Learned estimates of DFT results for possibly hypothetical materials

Sb (R-3m), dilute Sc solute | ML-r2SCAN+rVV10 | heat of solution from its element: -0.68 eV
W (Im-3m, cubic), dilute Si dopant | ML-r²SCAN | heat of solution from its element: 0.53 eV
Ag (P6_3/mmc, hexagonal), dilute Cu dopant | ML-r²SCAN | heat of solution from its element: 0.44 eV
P (Cmce), dilute Fe solute | ML-r2SCAN+rVV10 | heat of solution from its element: 0.92 eV
Se (P6_3/mmc, hexagonal), dilute Ga dopant | ML-r²SCAN | heat of solution from its element: -0.73 eV
Ir (Fm-3m), dilute Mg solute | ML-r²SCAN | heat of solution from its element: -0.77 eV
Zr (P6/mmm), dilute O solute | ML-r²SCAN | heat of solution from its element: -3.70 eV